Predictions of a model fitted to DFT.

## Ni4SnSb12 (Im-3)
ML-r2SCAN results
modulus of rigidity: 32.6 GPa

## La3Al4Sn2 (P-62m)
ML-r2SCAN results
ω_p: 2.81 eV

## Cd2GeS4 (I-42m), temperature: 300
ML-r2SCAN results
direction-averaged phonon thermal conductivity of the isotopically pure crystal at 300 K from the Boltzmann transport equation with r2SCAN: 4.3 W/mK

## CdSiP2 (cadmium silicon phosphide) (I-42d)
ML-r2SCAN results
direction-averaged phonon thermal conductivity of the isotopically pure crystal at 300 K from the Boltzmann transport equation with r2SCAN: 13.6 W/mK

## (0001)-oriented Er2CCl2 surface (P-3m1)
ML-r2SCAN results
remark: 4f levels left out
ionization potential: 5.90 eV

## junction between In0.125Ga0.875As0.1875Sb0.8125 and GaSb0.8125As0.1875 grown on GaAs(001)
ML-HSE06 + SOC results
remark: this method failed a lab check
E_v(In0.125Ga0.875As0.1875Sb0.8125) - E_v(GaAs0.1875Sb0.8125): 0.06 eV

## KNa4LiAlAs3 (P-1), Na monovacancy
ML-HSE06 results
remark: further charges may be stable
(+1/0) thermodynamic transition level above the valence band edge: 0.06 eV

## Sr2TaO3P (Cmcm)
ML-r2SCAN results
hole effective mass: 0.36 mₑ

## KZnF3(110) (Pm-3m)/Li3P(0001) (P63/mmc) interface, coincidence cell 2
ML-r²SCAN+rVV10 results
remark: this method failed a lab check
work of separation (WoS): 0.84 J m⁻²

## InAsTe glass (atomic ratio In:As:Te = 5:26:69)
ML-r²SCAN with HSE06's shift results
remark: a learned potential made the glass; this method failed a lab check
estimated Tauc optical gap: 0.67 eV

## (301)-oriented ReIr4 surface (I4/m)
ML-r2SCAN results
E_vac − E_F: 4.96 eV

## PdNiB6 (Fmmm)
ML-r2SCAN results
estimated electronic band gap: 0.00 eV

## (131)-oriented Al2HgBi2Te3S6 surface (C2/m), from the bulk band edges
ML-r²SCAN+rVV10 results
ionization potential: 5.45 eV

## Zr14.5Ti10.6Hf6.3Ta1.7O66.9 glass
ML-r²SCAN+rVV10 results
remark: a learned potential made the glass
density (d): 5.98 g/cm³

## AlTeF (Pnnm)
ML-r²SCAN+rVV10 results
enthalpy of formation: -1.86 eV/atom

## (0001)-oriented Ba7In13 surface (P-3m1)
ML-r2SCAN results
E_vac − E_F: 2.34 eV

## MnCdW2O8 (P4/nmm), Mn migration by the interstitial mechanism, charge: 3, path: the easiest
ML-HSE06 on a learned potential's paths results
diffusion barrier: 1.25 eV

## (001)-oriented SrAu2Bi2 surface (I4/mmm)
ML-r²SCAN+rVV10 results
E_vac − E_F: 4.04 eV

## junction between Ba0.5Ca0.5Hf0.25Sn0.75O3 and AgNbO3 grown on CaZr0.5Ge0.5O3(001)
an ML model of a dielectric-dependent hybrid + SOC results
remark: this method failed a lab check
E_c(AgNbO3) - E_c(Ba0.5Ca0.5Hf0.25Sn0.75O3): -1.77 eV

## Nb26.7Ga2.6O70.7 glass
ML-r²SCAN+rVV10 results
remark: a learned potential made the glass
elastic modulus: 64 GPa

## YIn4Pd24Pt3 (P4/mmm)
ML-r2SCAN results
ω_p: 3.51 eV

## Sn(TeS3)2 (P-3), (0001) surface
ML-r²SCAN+rVV10 results
ionization potential: 6.17 eV

## PtTe2S2 (P-1)
ML-r2SCAN results
enthalpy of formation: -0.18 eV/atom

## Ti7Al7Co7AgSn4 (R3m), (11-20) surface
ML-r2SCAN results
E_vac − E_F: 4.39 eV